Machine-learning estimates, not calculations

R-3m Sb(0001) on Pm-3m ScAl3(111); ML-r2SCAN+rVV10; ideal work of separation (W_sep): 0.92 J m⁻²
Pm-3m LuMg(100) on I4/mcm Nb5Si3(100); ML-r2SCAN+rVV10; ideal work of separation (W_sep): 3.33 J m⁻²
hexagonal MoTe2(0001)/orthorhombic SrV2O6(100) interface; ML-r2SCAN+rVV10; ideal work of separation (W_sep): 0.24 J m⁻²
hexagonal WSe2(0001)/cubic Ba2MgWO6(111) interface; ML-r2SCAN+rVV10; ideal work of separation (W_sep): 0.46 J m⁻²
Pt(111) on LiTaO3(11−20) (lithium niobate structure); ML-r2SCAN+rVV10 (remark: this method failed a lab check: a work of adhesion's change between two substrates); separation work: 1.33 J m⁻²
interface between Na(110) and MgTiO3(10−14); ML-r2SCAN+rVV10 (remark: this method failed a lab check: a work of adhesion's change between two substrates); separation work: 0.65 J m⁻²
P41212 Ti5Si4(100) on P3m1 CuScS2(11-20); ML-r2SCAN+rVV10 (remark: this method failed a lab check: work of separation); ideal work of separation (W_sep): 2.07 J m⁻²
I4/mmm In(110) on I4/mmm Bi2O2Se(101); ML-r2SCAN+rVV10 (remark: this method failed a lab check: work of separation); ideal work of separation (W_sep): 0.63 J m⁻²